Properties predicted by machine learning (not first-principles results):

With ML-r2SCAN, we obtain for orthorhombic Cu₂SiSe₃ (Cmc2₁, No. 36) a universal anisotropy index (5G_V/GR + KV/KR − 6) of 0.31.
With ML-r2SCAN, we obtain for tetragonal Pd₅MnSb (P4/mmm, No. 123) a maximum Drude plasma frequency of 5.12 eV.